These calculated values have been blurred a little, so none is exact

crystal, symmetry, system, method, remark, result
low quartz (SiO2), -, substitutional N on the O sublattice paired with N replacing an O atom, approximate HSE06, the host may rearrange around N_O–N_O(+2), binding energy (positive if they attract) (N_O(+1) + N_O(+1) → N_O–N_O(+2)) 1.6 eV
silicon, -, interstitial Cl atom adjacent to As substituting for Si, approximate HSE06, -, defect-pair binding energy for As_Si(+1) + Cl_i(+1) → As_Si–Cl_i(+2) -0.46 eV
β-Ga2O3, -, chlorine on the oxygen site paired with silicon replacing a gallium atom, approximate HSE06, -, binding energy with the Fermi level at the host's own trapped hole's level -1.4 eV
rhombohedral LaAlO3, -, vacant O site and substitutional Hf on the Al site side by side, approximate HSE06, -, complex binding energy for total charge +1 -0.04 eV
HfO2, Pca21, vacancy of Hf next to interstitial H, approximate HSE06, v_Hf can rearrange into a lower defect, binding energy associated with v_Hf(-2) + H_i(+1) → v_Hf–H_i(-1) 1.6 eV
fluorite CeO2, -, Sc on Ce's site next to a vacancy of O, approximate HSE06, a lower state of Sc_Ce–v_O(0) may be missing; a lower state of v_O(0) may be missing, pair binding energy for a Fermi level at the host's own trapped electron's level 0.53 eV
bixbyite In2O3, Ia-3, Sn_In-O_i pair, approximate HSE06, -, binding energy (Fermi level at the host's own trapped hole's level) -1.2 eV
monoclinic ZrO2, -, F_O-Nb_Zr complex, approximate HSE06, -, E_B (neutral) 1.54 eV